{"formula": "Li4FeH6", "sg": "R-3c, rhombohedral", "xc": "ML-HSE", "predicted band gap [eV]": 3.7}
{"formula": "Rb7Ta7Ge8O36", "sg": "P-1, triclinic", "xc": "ML-HSE", "predicted band gap [eV]": 4.2}
{"formula": "Fr4Sr3MgI12", "sg": "C2/m, monoclinic", "xc": "ML-HSE", "predicted band gap [eV]": 4.4}
{"formula": "Li3Ca2PaSe6", "sg": "C2/m, monoclinic", "xc": "ML-HSE", "predicted band gap [eV]": 2.8}